Output of a DFT surrogate for possibly hypothetical materials.

| formula | space group | method | k-linear conduction-band spin-splitting coefficient [eV Å] |
|---|---|---|---|
| orthorhombic MgLiRbCl₄ | Imma | ML-r²SCAN+SOC | 0.0000 |
| triclinic Ge₁₄H₁₄N₄O₄ | P1̄ | ML-r²SCAN+SOC | 0.0000 |
| Cs3KSrErBi3 | Ibam | ML-r²SCAN+SOC | 0.0000 |
| C2H12FN6O3P | Cm | ML-r²SCAN+SOC | 0.0464 |
| monoclinic CdNaCsS₂ | C2/c | ML-r²SCAN+SOC | 0.0000 |
| monoclinic WNb₂O₅I₆ | C2 | ML-r²SCAN+SOC | 0.2893 |
| triclinic B₁₁H₁₆O₅ | P1̄ | ML-r²SCAN+SOC | 0.0000 |
| orthorhombic HfCuRbSeS₂ | Cmcm | ML-r²SCAN+SOC | 0.0000 |
| triclinic Pt₂Ga₂Mn₂F₁₇ | P1 | ML-r²SCAN+SOC | 0.0824 |
| triclinic B₉H₁₁ClN₂O₃ | P1̄ | ML-r²SCAN+SOC | 0.0000 |
| monoclinic TlNa₂CsBr₄ | P2/m | ML-r²SCAN+SOC | 0.0000 |
| monoclinic NaHSb₂O₆ | C2/c | ML-r²SCAN+SOC | 0.0000 |